Task: estimate the ML-DFT-r2SCAN result for Ti3Ta3Pd2 [Pmm2].
Answer: volume 16 Å³ per atom